Estimated by a model fitted to DFT

Calculations on Cu3VSe4(110) covered by Al(110) with ML-r2SCAN+rVV10 (remark: this method failed a lab check: work of separation) yield an ideal work of separation of 1 J/m2.
With ML-r2SCAN+rVV10, we obtain for Pm-3m FeRh(100) on F-43m LiZnN(100) (remark: this method failed a lab check: work of separation) an ideal work of separation of 2.9 J/m2.